Values estimated by a neural network for known or invented materials (not simulated directly).

Calculations on vacancy-mediated Ra self-diffusion in Ra2LaAsO6 (space group Fm-3m) (ion charge: 3, path: the easiest) with ML-r2SCAN on a learned potential's paths yield a migration energy ΔE_m of 3.2 eV.
With ML-r2SCAN on a learned potential's paths, we obtain for vacancy-mediated Sr self-diffusion in Sr3Sc(MoN2)2Br5 (space group Cm) (ion charge: 2, path: the easiest) a migration energy ΔE_m of 1.3 eV.
With ML-r2SCAN on a learned potential's paths, we obtain for Bi migration by the interstitial mechanism in YNiBi (space group Pnma) (path: the easiest) a migration energy ΔE_m of 0.6 eV.
With ML-HSE06 on a learned potential's paths, we obtain for vacancy-mediated La self-diffusion in LaBiSe3 (space group Cmcm) (ion charge: 2, path: the easiest) a migration energy ΔE_m of 1.6 eV.
With ML-r2SCAN on a learned potential's paths, we obtain for Si_{i} migration in Ti3AlSi4Mo4 (space group I4/mmm) (path: the easiest) a migration energy ΔE_m of 1.0 eV.
Calculations on Cu_{i} migration in Y3CuSiSe7 (space group P63) (ion charge: 1, path: the easiest) with ML-r2SCAN+rVV10 on a learned potential's paths yield a migration energy ΔE_m of 0.2 eV.
With ML-HSE06 on a learned potential's paths, we obtain for Y_{i} migration in YSb3Te6 (space group R-3m) (ion charge: 3, path: the easiest) a migration energy ΔE_m of 1.1 eV.
With ML-r2SCAN on a learned potential's paths, we obtain for Mg migration by the interstitial mechanism in Mg6PtO8 (space group Fm-3m) (charge: 2, path: the easiest) a migration energy ΔE_m of 2.5 eV.
With ML-r2SCAN on a learned potential's paths, we obtain for vacancy-mediated Sn self-diffusion in Sn3Ge (space group Pm-3m) (path: the easiest) a migration energy ΔE_m of 0.3 eV.
With ML-r2SCAN on a learned potential's paths, we obtain for O migration by the vacancy mechanism in Nb7SbO16 (space group Immm) (path: the easiest) a migration energy ΔE_m of 1.1 eV.
With ML-r2SCAN on a learned potential's paths, we obtain for vacancy-mediated N self-diffusion in Nb2N (space group Pbcn) (path: the easiest) a migration energy ΔE_m of 2.7 eV.
Calculations on Cd_{i} migration in ZnCdO2 (space group P-4m2) (ion charge: 2, path: the easiest) with ML-r2SCAN+rVV10 on a learned potential's paths yield a migration energy ΔE_m of 0.3 eV.